Surrogate-model predictions

cubic CaTe(100) grown on cubic Cs$_2$TeCl$_6$(100) / ML-estimated r2SCAN+rVV10 / W$_{sep}$: 0.17 J/m²
cubic PrPt$_2$(110) grown on cubic YPt$_2$(110) / ML-estimated r2SCAN+rVV10 / W$_{sep}$: 3.94 J/m²
tetragonal Ba$_2$Nb$_5$O$_9$(001) grown on orthorhombic LaOS(111) / ML-estimated r2SCAN+rVV10 (remark: this method failed a lab check: work of separation) / W$_{sep}$: 1.27 J/m²
tetragonal TaRu(101) grown on cubic CsF(100) / ML-estimated r2SCAN+rVV10 (remark: this method failed a lab check: work of separation) / W$_{sep}$: 1.13 J/m²
R-3m GeSb2Te4(0001) on R-3 MgPSe3(0001) / ML-estimated r2SCAN+rVV10 / W$_{sep}$: 0.22 J/m²
Im-3m Nb(100) on F-43m GaP(110) / ML-estimated r2SCAN+rVV10 (remark: this method failed a lab check: work of separation) / W$_{sep}$: 3.48 J/m²
cubic CoSi(100) grown on tetragonal Bi$_2$MgO$_6$(100) / ML-estimated r2SCAN+rVV10 (remark: this method failed a lab check: work of separation) / W$_{sep}$: 3.56 J/m²
cubic PrPt$_2$(100) grown on orthorhombic DyCl$_3$(001) / ML-estimated r2SCAN+rVV10 (remark: this method failed a lab check: work of separation) / W$_{sep}$: 1.29 J/m²
Pm-3m K3OI(110) on P21/m ZrSe3(001) / ML-estimated r2SCAN+rVV10 / W$_{sep}$: 0.33 J/m²
P6/mmm LaCu2(10-10) on Fm-3m NaCl(110) / ML-estimated r2SCAN+rVV10 (remark: this method failed a lab check: work of separation) / W$_{sep}$: 0.53 J/m²
tetragonal YSi$_2$(101) grown on cubic Pt(100) / ML-estimated r2SCAN+rVV10 / W$_{sep}$: 4.76 J/m²
P6/mmm ZrB2(10-11) on F-43m AgI(110) / ML-estimated r2SCAN+rVV10 (remark: this method failed a lab check: work of separation) / W$_{sep}$: 1.15 J/m²
cubic Cu$_3$VS$_4$(100) grown on tetragonal ZnGa$_2$Se$_4$(001) / ML-estimated r2SCAN+rVV10 / W$_{sep}$: 1.27 J/m²
cubic Si(100) grown on tetragonal BaSrTi$_2$O$_6$(100) [perovskite (110)] / ML-estimated r2SCAN+rVV10 / W$_{sep}$: 1.6 J/m²
tetragonal ZnIn$_2$Se$_4$(100) grown on cubic ZnSe(110) / ML-estimated r2SCAN+rVV10 / W$_{sep}$: 0.34 J/m²
tetragonal Ta$_4$N$_5$(001) grown on cubic TiC(100) / ML-estimated r2SCAN+rVV10 / W$_{sep}$: 2.58 J/m²
cubic V$_3$Sn(100) grown on cubic SrTl(100) / ML-estimated r2SCAN+rVV10 / W$_{sep}$: 2.09 J/m²
orthorhombic Sr$_2$Ta$_2$O$_7$(010) grown on cubic AgBr(100) / ML-estimated r2SCAN+rVV10 / W$_{sep}$: 0.5 J/m²
Fm-3m Ag(110) on Pnma Nb2C(100) / ML-estimated r2SCAN+rVV10 / W$_{sep}$: 2.68 J/m²
orthorhombic Ca3GeO(110)/cubic Rb2PtCl6(111) / ML-estimated r2SCAN+rVV10 / W$_{sep}$: 1.64 J/m²
cubic ZrRh$_3$(100) grown on cubic Ti$_3$InN(100) / ML-estimated r2SCAN+rVV10 / W$_{sep}$: 4.54 J/m²
tetragonal CuAlSe$_2$(101) grown on tetragonal HfO$_2$(101) / ML-estimated r2SCAN+rVV10 / W$_{sep}$: 0.9 J/m²
orthorhombic AuSn$_4$(001) grown on hexagonal MoP(10$\bar{1}$0) / ML-estimated r2SCAN+rVV10 / W$_{sep}$: 1.29 J/m²
orthorhombic Cu$_3$Sn(021) grown on orthorhombic Co$_2$Si(101) / ML-estimated r2SCAN+rVV10 / W$_{sep}$: 3.23 J/m²